Estimates from a network trained on simulations for known or invented materials.

Within an ML model of the study of a defect (r2SCAN, against HSE06's band edges), the Zn_i defect in AlZn6LiO8 (space group Pmn2_1) (remark: further charges may be stable) is found to have a defect formation energy E_f (EF at midgap, most favorable chemical potentials) of 1.04 eV. Within ML-r2SCAN+U, Cr2SrO4 (space group Pmmn) is found to have a hole effective mass of 6.4 m0. Br on Te's site in Cu2HgSiTe2S2 (space group C2) (in the growth that favours it most) was studied in ML-r2SCAN with HSE06 band edges (remark: further charges may be stable), where its ΔHf (EF = E_VBM + Eg/2) equals 0.66 eV. Within ML-r2SCAN+rVV10, amorphous Nb2O5-B2O3-P2O5 (molar ratio 86:7:7) (remark: a learned potential made the glass) is found to have an energy of formation ΔEf of -2.78 eV/atom.